| crystal | space group | functional | vibrational free energy (100 K) [meV/atom] |
|---|---|---|---|
| anticotunnite Cs2Se | - | ML-r2SCAN+rVV10 | -3 |
| MgBeSi2As4 | I-4, No. 82 | ML-r2SCAN | 45 |
| LiCd4P3O12 | Im-3m | ML-r2SCAN | 78 |
| RbCl(IO3)4 | C2 | ML-r2SCAN | 61 |
| Na2BaV4O12 | P4/nbm, No. 125 | ML-r2SCAN | 67 |
| Zn4Al6O13 | I-43m, No. 217 | ML-r2SCAN | 81 |
| SrMgPt | Pnma, No. 62 | ML-r2SCAN | 17 |
| C10H10Br4AsNb2 | C2/c, No. 15 | ML-r2SCAN+rVV10 | 174 |
| TiV3O9 | Cc, No. 9 | ML-r2SCAN+U | 71 |
| TiSb2N6 | Cm | ML-r2SCAN+U | 83 |
| HgInAlSe4 | R-3m, No. 166 | ML-r2SCAN+rVV10 | 20 |
| ErCoH6 | R-3m, No. 166 | ML-r2SCAN | 172 |
| Ti2Co6B | Fm-3m, No. 225 | ML-r2SCAN | 48 |
| Sr2Lu2O5 | P2/c, No. 13 | ML-r2SCAN | 48 |
| Ti2GeO6 | Pca2_1, No. 29 | ML-r2SCAN | 76 |
| Ac3Pa2N5S2 | I4/mmm, No. 139 | ML-r2SCAN | 42 |
| MgBeI4 | Ibam, No. 72 | ML-r2SCAN+rVV10 | 18 |
| Y3Mg3RhW2Au3 | P-4m2, No. 115 | ML-r2SCAN | 21 |
| Zn2(SeO3)(SeO4) | P6_3, No. 173 | ML-r2SCAN | 64 |
| CaScPt | Pnma, No. 62 | ML-r2SCAN | 20 |
| Na6TeI4 | P4/mnc, No. 128 | ML-r2SCAN+rVV10 | 9 |
| Lu3Ni3C2N4 | P-3m1, No. 164 | ML-r2SCAN | 68 |
| SrBHO3 | P-1 | ML-r2SCAN | 124 |
| Be2ThSi8O20 | I422, No. 97 | ML-r2SCAN | 100 |
| Ca2GeO4 | I41/a | ML-r2SCAN | 65 |
| La2SiO4Se | Pbcm, No. 57 | ML-r2SCAN | 62 |
| Hg3Zn5Se8 | Pm, No. 6 | ML-r2SCAN | 16 |
| Y4Cr2C3 | P2_1/m, No. 11 | ML-r2SCAN | 49 |
| TbCuGeH2 | P6_3/mmc, No. 194 | ML-r2SCAN | 95 |
| Sr2PtScO6 | Cm, No. 8 | ML-r2SCAN | 56 |
| Mg7Ni3Pt5O3F18 | P4/mbm, No. 127 | ML-r2SCAN+U | 54 |
| Zn2PN3 | Cc, No. 9 | ML-r2SCAN | 87 |